Estimates, from a fitted model

# ML-estimated formation enthalpy [eV atom⁻¹]; ML-estimated bulk modulus K [GPa]; ML-estimated thermal conductivity [W/(m K)]; ML-estimated mean atomic volume [Å³]
Al2Ga4Se6S3: -1.00 42.5 1.47 23.9
Cl2O5: -0.03 10.7 2.20 15.87
Ga2Br3: -0.97 13.5 1.32 31.0
CrIn2: 0.00 63 12.9 20.0
Cs2H6Sn: -0.17 10.0 1.25 20.6
Li0.49In1.51: -0.21 40.0 85 22.7
phosphorus pentasulfide: -0.24 10.4 3.58 25.2
Pr3Te2Pb4I3O13: -1.93 54 0.87 19.42
Ga0.958In0.0335Nd0.0059Se1.0026: -0.84 33.2 8.5 24.6
Al3ClO4: -3.20 122 8.7 11.79
Y0.9Ho0.1Mg: -0.13 44.1 13.9 27.5
NaGdCl4 (space group P-6): -2.47 31.6 1.31 24.6
K5Ag3S4: -0.95 22.9 1.20 29.7
BiICl8: -0.56 11.7 0.55 29.7
Y2B13S2N4: -0.75 146 11.6 10.16
PtS3 (space group Fm-3m): -0.31 44.1 17.1 19.16
Lu2Se3: -2.02 55 3.08 27.0
EuCuPb3: -0.33 46.8 16.5 26.6
Hf0.8Zr0.2Br3.1: -1.59 17.0 0.87 31.1
Sb4Te10: -0.06 26.3 1.10 32.9
MnI4: -0.43 13.1 0.94 38.9
NaH2ClO: -1.46 22.6 1.85 13.69
Zr2P: -1.22 137 12.9 18.69
In2Fe: 0.03 82 8.4 18.82
CdI: -0.51 20.0 0.74 33.8
Fe2RhAl: -0.42 172 19.8 12.94
lithium chlorate: -0.78 27.4 1.71 12.67
NdIO: -2.98 39.0 2.86 25.3
Gd2Ti2Se2O5: -3.07 106 2.44 15.88
Y3AuS6: -1.81 76 1.64 22.4
Cr2Si5: -0.25 164 9.3 12.30
OFe2: -0.80 129 10.8 11.04